ML-r2SCAN meta-GGA gives Ir2Pd3Pt2 (C2/m) a spin-wave bandwidth of 284 meV.
ML-r2SCAN meta-GGA gives Ti₄RhGa₂Al (R-3m) a C33 of 262 GPa.
ML-r2SCAN+rVV10 with HSE06 band edges gives the point defect V_Te in Ga₂SnTe (I-42d) (in the growth that favours it most) (remark: further charges may be stable) an E_f(q = 0, EF = E_VBM) of 2.30 eV.
ML-r2SCAN+U shifted to the HSE06 gap predicts that CuBe₂O₂F (P-1) has a limiting efficiency of a 0.5-micrometre-thick solar cell based on the direct absorption spectrum of 0.0 %.